Estimated by a model fitted to DFT

Task: estimate the estimated r²SCAN+rVV10 result for cubic ScNi2(100) on top of monoclinic Cu6Sn5(100).
Answer: ideal work of separation 2.95 J m⁻²

Task: estimate the estimated r²SCAN+rVV10 result for cubic CoSi(111) on top of hexagonal LiPd(0001).
Answer: ideal work of separation 3.07 J m⁻²

Q: What does estimated r²SCAN+rVV10 give for tetragonal Sn(100) on top of monoclinic Ni3Sn4(001)?
A: The ideal work of separation is 1.38 J m⁻².

Q: What does estimated r²SCAN+rVV10 give for cubic ScRh3(110) on top of cubic PdGa(110)?
A: The ideal work of separation is 4.07 J m⁻².

Task: estimate the estimated r²SCAN+rVV10 result for cubic Y2C3(100) on top of tetragonal NdOBr(001) (remark: this method failed a lab check: work of separation).
Answer: ideal work of separation 0.62 J m⁻²

Task: estimate the estimated r²SCAN+rVV10 result for tetragonal TiH2(101) on top of hexagonal LaCu2(10-10).
Answer: ideal work of separation 1.85 J m⁻²

Q: What does estimated r²SCAN+rVV10 give for P63/mmc Ta2GaC(0001) on I4/mcm Ni2B(101)?
A: The ideal work of separation is 5.27 J m⁻².

Q: What does estimated r²SCAN+rVV10 give for orthorhombic Ni2Si(100) on top of tetragonal In(110)?
A: The ideal work of separation is 2.55 J m⁻².

Q: What does estimated r²SCAN+rVV10 give for orthorhombic PtGe(001) on top of orthorhombic Ni2Si(100)?
A: The ideal work of separation is 2.82 J m⁻².

Q: What does estimated r²SCAN+rVV10 give for orthorhombic TiGe2(010) on top of hexagonal ZrNi3(10-10)?
A: The ideal work of separation is 3.47 J m⁻².

Task: estimate the estimated r²SCAN+rVV10 result for cubic LaBi(100) on top of cubic Au(111).
Answer: ideal work of separation 1.55 J m⁻²

Q: What does estimated r²SCAN+rVV10 give for hexagonal Hf5Si3(10-10) on top of monoclinic Ga2Se3(010) (remark: this method failed a lab check: work of separation)?
A: The ideal work of separation is 2.47 J m⁻².